Machine-learning estimates, not calculations

ML-estimated HSE06 run on c-Si, C_i-Na_i complex finished: binding energy of the +1 complex = 0.64 eV
surrogate HSE06 run on monoclinic Ga2O3, C_O substitutional defect and the K_Ga substitutional defect side by side (remark: shallow levels aren't counted) finished: -1/-2 thermodynamic level (from VBM) = 3.96 eV
surrogate r2SCAN run on In2O3 (Ia-3), interstitial Ru atom, q = +1, bixbyite finished: energy barrier for diffusion (excluding formation) = 1.6 eV
estimated HSE06 run on HfO2 (Pca21), F on O's site next to interstitial Na finished: binding energy (positive if they attract) (F_O(-1) + Na_i(-1) → F_O–Na_i(-2)) = 0.91 eV
surrogate HSE06 run on Al2O3 (R-3c), P_O bound to a nearest-neighbour O vacancy in the -1 charge state, corundum finished: migration energy = 4.97 eV
surrogate HSE06 run on zinc-blende ZnS, B_Zn-K_Zn pair finished: binding energy of the pair in charge state 0 = 0.94 eV
ML-HSE06 run on 4H-SiC, Cr on C's site next to O on C's site (remark: shallow levels aren't counted) finished: +1/0 thermodynamic level (from VBM) = 2.13 eV
ML-r2SCAN run on BN (F-43m), interstitially diffusing Be in charge state +2, zinc-blende finished: migration energy = 1.19 eV
ML-predicted HSE06 run on α-quartz SiO2 (P3221), C interstitial beside a N atom occupying an O site finished: stabilization energy of the pair in N_O(-1) + C_i(-2) → N_O–C_i(-3) = -1.06 eV
ML-predicted HSE06 run on monoclinic ZrO2 (P21/c), Ba on Zr's site next to interstitial F finished: energy released by the reaction Ba_Zr(0) + F_i(-1) → Ba_Zr–F_i(-1) = 1.86 eV
estimated HSE06 run on rutile SnO2, Si_O-Cu_i complex finished: pair binding energy at total charge +5 = -0.81 eV
estimated HSE06 run on β-Si3N4, single Be atom replacing Si as a nearest neighbour of C occupying one N site finished: binding energy (positive if they attract) (Be_Si(-2) + C_N(-1) → Be_Si–C_N(-3)) = -1.99 eV